Q: What does ML-r²SCAN+rVV10 give for melt-quenched amorphous Te16Se84 (remark: a learned potential made the glass)?
A: The Young's modulus is 13 GPa.